{"compound": "amorphous Pb41Zr35Hf24 oxide", "method": "ML-r²SCAN+rVV10", "remark": "a learned potential made the glass", "formation energy [eV/atom]": -2.88}
{"compound": "Si0.84Ti0.16O0.8N0.8 glass", "method": "ML-r²SCAN+rVV10", "remark": "a learned potential made the glass", "formation energy [eV/atom]": -1.98}
{"compound": "amorphous Sn63Zn28Ge9 oxide", "method": "ML-r²SCAN+rVV10", "remark": "a learned potential made the glass", "formation energy [eV/atom]": -1.71}
{"compound": "Fe77Ca4B19 glass (at.%)", "method": "ML-DFT (r2SCAN)", "remark": "a learned potential made the glass", "formation energy [eV/atom]": 0.06}
{"compound": "Hf0.62Ba0.38ON0.41 glass", "method": "ML-r²SCAN+rVV10", "remark": "a learned potential made the glass", "formation energy [eV/atom]": -2.92}
{"compound": "Ga14Al13Ge12Te61 glass (at.%)", "method": "ML-r²SCAN+rVV10", "remark": "a learned potential made the glass", "formation energy [eV/atom]": -0.20}
{"compound": "In8P7Te82Se3 glass (at.%)", "method": "ML-r²SCAN+rVV10", "remark": "a learned potential made the glass", "formation energy [eV/atom]": 0.04}
{"compound": "Al2O3–HfO2–Ta2O5–ZrO2 glass (22.9 mol% Al2O3, 44.3 mol% HfO2, 20 mol% Ta2O5, 12.9 mol% ZrO2)", "method": "ML-r²SCAN+rVV10", "remark": "a learned potential made the glass", "formation energy [eV/atom]": -3.35}
{"compound": "amorphous Ge35Ta59Se6", "method": "ML-r²SCAN+rVV10", "remark": "a learned potential made the glass", "formation energy [eV/atom]": -0.16}
{"compound": "amorphous Si69Zn31 oxynitride with 36% N", "method": "ML-r²SCAN+rVV10", "remark": "a learned potential made the glass", "formation energy [eV/atom]": -1.94}
{"compound": "WO3–ZrO2–MgO glass (54 mol% WO3, 39 mol% ZrO2, 7 mol% MgO)", "method": "ML-r²SCAN+rVV10", "remark": "a learned potential made the glass", "formation energy [eV/atom]": -2.75}
{"compound": "Y2O3–ZrO2–Al2O3–SiO2 glass (44.4 mol% Y2O3, 31.7 mol% ZrO2, 14.3 mol% Al2O3, 9.5 mol% SiO2)", "method": "ML-r²SCAN+rVV10", "remark": "a learned potential made the glass", "formation energy [eV/atom]": -3.67}
{"compound": "amorphous Ag77Zn13Ga10 oxide", "method": "ML-r²SCAN+rVV10", "remark": "a learned potential made the glass", "formation energy [eV/atom]": -0.79}
{"compound": "Sb36P14Se50 glass (at.%)", "method": "ML-r²SCAN+rVV10", "remark": "a learned potential made the glass", "formation energy [eV/atom]": -0.11}
{"compound": "Ti72B10C12N6 glass (at.%, mass density 2.233 g cm⁻³)", "method": "ML-r²SCAN+rVV10", "remark": "a learned potential made the glass", "formation energy [eV/atom]": -0.34}
{"compound": "amorphous Ca65Co35 oxide", "method": "ML-r²SCAN+rVV10", "remark": "a learned potential made the glass", "formation energy [eV/atom]": -2.54}
{"compound": "amorphous Ti90Sr10 oxide", "method": "ML-r²SCAN+rVV10", "remark": "a learned potential made the glass", "formation energy [eV/atom]": -3.33}
{"compound": "Ga2O3-In2O3-ZnO glass (molar ratio 60.2:16.8:23)", "method": "ML-r²SCAN+rVV10", "remark": "a learned potential made the glass", "formation energy [eV/atom]": -1.91}
{"compound": "amorphous Ga52Sc43Sr5 oxide", "method": "ML-r²SCAN+rVV10", "remark": "a learned potential made the glass", "formation energy [eV/atom]": -2.83}
{"compound": "Nb25Ag17Ge17S41 glass (at.%)", "method": "ML-r²SCAN+rVV10", "remark": "a learned potential made the glass", "formation energy [eV/atom]": -0.36}
{"compound": "amorphous Nb51Al32C17 at 2.881 g/cm³", "method": "ML-r²SCAN+rVV10", "remark": "a learned potential made the glass", "formation energy [eV/atom]": 0.05}
{"compound": "Ga25Zr16Sb40Se19 glass (at.%)", "method": "ML-r²SCAN+rVV10", "remark": "a learned potential made the glass", "formation energy [eV/atom]": -0.30}
{"compound": "non-crystalline AlSiON (22.9 at.% Al, 18.8 at.% Si, 30.9 at.% O and 27.4 at.% N)", "method": "ML-r²SCAN+rVV10", "remark": "a learned potential made the glass", "formation energy [eV/atom]": -2.15}
{"compound": "Hf0.65Ti0.35O1.22N0.52 glass", "method": "ML-r²SCAN+rVV10", "remark": "a learned potential made the glass", "formation energy [eV/atom]": -2.99}
{"compound": "Sb26P11Se63 glass (at.%)", "method": "ML-r²SCAN+rVV10", "remark": "a learned potential made the glass", "formation energy [eV/atom]": -0.11}
{"compound": "Si0.49Al0.45Sr0.06O0.93N0.52 glass", "method": "ML-r²SCAN+rVV10", "remark": "a learned potential made the glass", "formation energy [eV/atom]": -2.36}
{"compound": "amorphous C67P21Si12 oxide", "method": "ML-r²SCAN+rVV10", "remark": "a learned potential made the glass", "formation energy [eV/atom]": -2.21}
{"compound": "Ga2O3-In2O3 glass (molar ratio 59:41)", "method": "ML-r²SCAN+rVV10", "remark": "a learned potential made the glass", "formation energy [eV/atom]": -1.91}
{"compound": "B77C6H3N14 glass (mass density 2.452 g cm⁻³)", "method": "ML-r²SCAN+rVV10", "remark": "a learned potential made the glass", "formation energy [eV/atom]": -0.06}
{"compound": "SiO2–MgO–Y2O3 glass (63.3 mol% SiO2, 25.6 mol% MgO, 11.1 mol% Y2O3)", "method": "ML-r²SCAN+rVV10", "remark": "a learned potential made the glass", "formation energy [eV/atom]": -3.17}
{"compound": "In2O3–Ga2O3–WO3 glass (53.9 mol% In2O3, 20 mol% Ga2O3, 26.1 mol% WO3)", "method": "ML-r²SCAN+rVV10", "remark": "a learned potential made the glass", "formation energy [eV/atom]": -1.92}
{"compound": "amorphous Si59Co21Ba11Bi9 oxide", "method": "ML-r²SCAN+rVV10", "remark": "a learned potential made the glass", "formation energy [eV/atom]": -2.74}